# Predictions of a model fitted to DFT for possibly hypothetical materials (not first-principles results)

Formula; Space group; Functional; Largest shear thickness coupling k2 [%]
Ni3CaO4; No. 107; ML-r²SCAN; 0.4
TlCa(CO3)F; No. 189; ML-r²SCAN; 1.1
Cs16W7O29; No. 6; ML-r²SCAN; 1.0
ScAsP; P21; ML-r2SCAN+rVV10 and r2SCAN; 0.5
strontium selenite (SrSeO3); No. 5; ML-r²SCAN; 2.2
Be3Al6Se4S8; No. 121; ML-r²SCAN; 0.4
manganese(III) arsenate (MnAsO4); No. 109; ML-r2SCAN+U and HSE06; 1.7
BeBr2; P3m1; ML-r2SCAN+rVV10 and r2SCAN; 0.9
TlMn(CO3)F; No. 188; ML-r2SCAN+U and HSE06; 1.2
Ra4P2O; No. 107; ML-r2SCAN+rVV10 and r2SCAN; 2.9
CsZn2(BO3)Br2; No. 155; ML-r²SCAN; 1.0
Cr3WO7; No. 20; ML-r2SCAN+U and HSE06; 0.5
Ba2GdAlS5; Cmc21; ML-r2SCAN+rVV10 and r2SCAN; 0.9
Sr2Ga2SiO7; No. 4; ML-r²SCAN; 0.7
SrZn3ScGaO7; No. 186; ML-r²SCAN; 12.2
Y3MnGaS7; No. 1; ML-r2SCAN and HSE06; 4.8